Predictions of a model fitted to DFT for materials that may not exist.

Ti3Pt5/GaSb (110) Schottky contact by ML-r2SCAN with HSE06 band edges (remark: this method failed a lab check) => φBn 0.34 eV
WNi4/Si (110) Schottky contact by ML-r2SCAN with HSE06 band edges (remark: this method failed a lab check) => φBn 0.56 eV
VSb2/InGaP2 (001) Schottky contact by ML-r2SCAN with HSE06 band edges (remark: this method failed a lab check) => φBn 0.93 eV
ZrAl3/Ge (111) Schottky contact by ML-r2SCAN with HSE06 band edges (remark: this method failed a lab check) => φBn 0.51 eV
HfGa2/GaN (10-10) Schottky contact by ML-r2SCAN with HSE06 band edges (remark: this method failed a lab check) => φBn 0.56 eV
GdB6/4H-SiC (000-1) Schottky contact by ML-r2SCAN with HSE06 band edges (remark: this method failed a lab check; 4f levels left out) => φBn 2.76 eV
Ir2P/AlGaN2 (10-10) Schottky contact by ML-r2SCAN with HSE06 band edges (remark: this method failed a lab check) => φBn 1.48 eV
IrSn/4H-SiC (0001) Schottky contact by ML-r2SCAN with HSE06 band edges (remark: this method failed a lab check) => φBn 1.58 eV